compound	space group	method	shear modulus μ [GPa]
HfIn3Re8	P-4m2	ML-r2SCAN	76